Machine-learning estimates, not calculations

Q: What does ML-predicted r2SCAN+rVV10 give for orthorhombic Ag3PSe4(010) with a hexagonal Ti2AlC(0001) overlayer (remark: this method failed a lab check: work of separation)?
A: The interfacial work of separation is 3.13 J/m².

Task: estimate the ML-predicted r2SCAN+rVV10 result for hexagonal Re(0001) with a tetragonal YSi2(101) overlayer.
Answer: interfacial work of separation 3.83 J/m²

Q: What does ML-predicted r2SCAN+rVV10 give for bcc Mo(100) with a hexagonal Ru(10-10) overlayer?
A: The interfacial work of separation is 5.64 J/m².

Q: What does ML-predicted r2SCAN+rVV10 give for hexagonal Ti2AlC(0001) with a hexagonal Ru(10-10) overlayer?
A: The interfacial work of separation is 5.9 J/m².